These notes report only estimates from a machine-learned model of what the named methods would give, not calculations or measurements. Some random noise has been added.

For the interstitial-to-cluster binding energy for one Co atom in an interstitial position attached to a complex of one vacancy and one Bi on adjoining lattice sites in Si (remark: all defects neutral), the estimated HSE06 value is about 2.9 eV.
Applied to silicon with Sr on the Si sublattice sitting right next to O on a host lattice site, estimated HSE06 gives the binding energy (energy released when two neutral defects form a neutral pair) as 3.82 eV.
For a layer of Pd(111) on a substrate of Pt-ended delafossite-type PtCoO2(0001) with Cr at a coverage of 1/4 ML sandwiched between them (remark: this method has passed no lab check, and failed one on pairs that react), the separation energy per unit area (after relaxation, impurity kept on the side that minimizes the energy) expected from estimated r2SCAN+rVV10 is 4.23 J/m².
Entry for a complex of the Cl interstitial and Bi occupying one La site at nearest-neighbour separation in La2O3 (P-3m1): estimated HSE06 neutral-state binding energy = about 3.2 eV.
With the estimated HSE06 functional, the binding energy (cost of moving the two defects far apart, all species neutral) for SiGe containing Br substituting for Si and an interstitial Hf atom as nearest neighbours works out to 2.62 eV.
With the estimated HSE06 functional, the defect-pair binding energy for one Pd atom in an interstitial position and S at a site normally held by N on neighbouring sites in β-Si3N4 (remark: all defects neutral) works out to 1.1 eV.
For a single Al atom replacing Si at the Ti2Ga3/Si(111) interface (remark: an idealized interface), the dopant segregation energy (positive if the dopant prefers the semiconductor interior to every interface site) at the estimated r2SCAN level of theory is -1.17 eV.
The estimated HSE06 prediction for the pair binding strength (energy by which the neutral pair lies below its separate neutral constituents) of the nearest-neighbour pair of interstitial H and interstitial Co in In2O3 is 0.78 eV.
The estimated r2SCAN work of separation (relaxed separated slabs minus the joined interface, per unit area, with the impurity on its preferred side) for the Cr(110)/rock salt-type NaF(001) interface after the addition of 8.0 atoms of Cl per square nanometre (remark: not checked against measurements) is 0.05 J/m2.
Checked the estimated HSE06 pair dissociation energy (energy needed to split the neutral pair into isolated neutral defects) for the 1NN complex of one As atom in place of a host Si atom with Bi on the O sublattice in orthorhombic Si2N2O and got 4.5 eV.
Using estimated HSE06, we find that the sequential binding energy (energy with which the preformed neutral cluster holds one further neutral interstitial) for a monovacancy with one Bi substituted in its first shell in silicon after capturing one Pt atom in an interstitial position is 4.26 eV.
For the relaxed work of separation for the Cu(111)/MoSi-ended A15-type Mo3Si(001) interface after the addition of 13.7 atoms/nm² of N (remark: not checked against measurements), the estimated r2SCAN value is 1.85 J/m2.
Estimated defect binding energy (pair and separate parts all uncharged, positive means bound) for the Ge vacancy in SiGe, ordered as zinc blende (the real alloy is random) after capturing the Sc_i defect (estimated HSE06): 2.38 eV.
